Surrogate-model predictions

Q: What does ML-predicted HSE06 give for substitutional Sn on the Hf site immediately neighbouring an extra O atom between lattice sites in HfO2 [Pca21]?
A: The binding energy (positive if they attract) (Sn_Hf(0) + O_i(-2) → Sn_Hf–O_i(-2)) is 0.2 eV.

Task: estimate the surrogate HSE06 result for a vacant O site adjacent to substitutional Ag on the Mg site in periclase (MgO).
Answer: binding energy for Ag_Mg(-1) + v_O(+2) → Ag_Mg–v_O(+1) 1.75 eV

Q: What does surrogate HSE06 give for As on Si's site next to interstitial Cu in quartz (SiO2) [P3221]?
A: The complex binding energy, As_Si(0) + Cu_i(+1) → As_Si–Cu_i(+1) is 0.97 eV.

Task: estimate the ML-estimated HSE06 result for the first-neighbour pair formed by one N atom in place of a host O atom and substitutional Sc on the La site in rhombohedral perovskite LaAlO3.
Answer: energy released by the reaction N_O(+4) + Sc_La(+1) → N_O–Sc_La(+5) 0.73 eV

Q: What does ML-HSE06 give for silicon replacing an arsenic atom paired with an extra, interstitial chlorine atom in zinc-blende GaAs [F-43m]?
A: The complex binding energy with E_F at the valence band's top is 0.84 eV.

Q: What does ML-predicted HSE06 give for the Mo_Zr-Nb_Zr pair in monoclinic ZrO2 [P21/c]?
A: The charge-conserving binding energy for Mo_Zr(+2) + Nb_Zr(+1) → Mo_Zr–Nb_Zr(+3) is -0.18 eV.

Q: What does ML-HSE06 give for Ga on the C site paired with a Cu interstitial in C [Fd-3m]?
A: The binding energy for Ga_C(-1) + Cu_i(0) → Ga_C–Cu_i(-1) is 0.34 eV.

Task: estimate the surrogate HSE06 result for the As_N-Nb_Ga pair in wurtzite GaN [P63mc].
Answer: binding energy of the pair in charge state +2 0.25 eV

Task: estimate the ML-HSE06 result for interstitial Co next to interstitial N in β-Ga2O3.
Answer: energy gain upon Co_i(+1) + N_i(0) → Co_i–N_i(+1) 1.07 eV

Q: What does ML-HSE06 give for Se substituting for Si with In occupying one C site as its nearest neighbour in 4H-SiC?
A: The binding energy associated with In_C(-1) + Se_Si(+1) → In_C–Se_Si(0) is 1.52 eV.

Task: estimate the estimated HSE06 result for Sb in place of one In atom beside Ca in place of one In atom in bixbyite In2O3.
Answer: energy lowering upon pairing, Ca_In(-1) + Sb_In(+2) → Ca_In–Sb_In(+1) 0.93 eV

Q: What does ML-predicted HSE06 give for one Cu atom in an interstitial position directly beside one Sc atom in place of a host Zn atom in wurtzite ZnO?
A: The binding energy (positive if they attract) (Fermi level at the conduction band's bottom) is -0.41 eV.

Task: estimate the ML-predicted HSE06 result for Ba occupying one Ge site adjacent to P at a site normally held by Ge in SiGe, ordered as zinc blende (the real alloy is random).
Answer: binding energy for all-neutral constituents 1.19 eV

Task: estimate the estimated HSE06 result for a Be atom occupying an Al site next to Fe in place of one Al atom in alpha-Al2O3.
Answer: fixed-charge binding energy for Be_Al(0) + Fe_Al(0) → Be_Al–Fe_Al(0) 0.75 eV

Q: What does ML-estimated HSE06 give for the P_B-S_N complex in cubic BN?
A: The pair binding energy at total charge +3 is -2.22 eV.

Task: estimate the ML-predicted HSE06 result for boron substituting for germanium paired with a nitrogen interstitial in α-Ge.
Answer: binding energy with the Fermi level at the conduction band's bottom 0.45 eV

Task: estimate the ML-HSE06 result for Sr replacing a Hf atom beside Ca at a Hf site in HfZrO4 [Pc] (an ordered alloy).
Answer: binding energy of the complex formed via Ca_Hf(0) + Sr_Hf(+1) → Ca_Hf–Sr_Hf(+1) 0.81 eV

Q: What does ML-HSE06 give for In on Be's site next to interstitial Na in wurtzite BeO?
A: The binding energy of the pair in charge state +2 is -0.73 eV.

Q: What does estimated HSE give for Mg on Sn's site next to interstitial vanadium (V, which isn't a vacancy) in rutile SnO2 [P42/mnm]?
A: The binding energy (positive if they attract) (Fermi level at the conduction band's bottom) is 2.33 eV.

Task: estimate the ML-HSE06 result for a complex of one Mg atom in place of a host Zr atom and Sr substituting for Zr at nearest-neighbour separation in zircon, ZrSiO4.
Answer: charge-neutral pair binding energy 1.07 eV

Task: estimate the ML-estimated HSE06 result for a nearest-neighbor pair of a Sn atom occupying a Sc site and In substituting for Sc in cubic Sc2O3.
Answer: complex binding energy for total charge -1 0.08 eV

Q: What does ML-predicted HSE06 give for a complex of the Nb-on-In substitution and the As-on-P substitution at nearest-neighbour separation in zinc-blende InP [F-43m]?
A: The neutral-state association energy is 0.23 eV.

Q: What does ML-HSE06 give for a nearest-neighbor pair of a Zr_Ga substitution and a Si_Ga substitution in CuAu-I ordered InGaAs2 [P-4m2] (an ordered alloy)?
A: The complex binding energy for total charge +2 is -0.25 eV.

Q: What does ML-predicted HSE06 give for Lu at a site normally held by Al and the C-on-N substitution side by side in wurtzite AlN?
A: The binding energy associated with C_N(+4) + Lu_Al(0) → C_N–Lu_Al(+4) is 1.17 eV.

Q: What does ML-HSE06 give for Be on Ti's site next to Sc on Ti's site in rutile TiO2 [P42/mnm]?
A: The complex binding energy with E_F at mid-gap is -0.05 eV.

Task: estimate the ML-HSE06 result for Li replacing a Si atom paired with P at a Si site in β-Si3N4.
Answer: binding energy for Li_Si(-2) + P_Si(+1) → Li_Si–P_Si(-1) 1.69 eV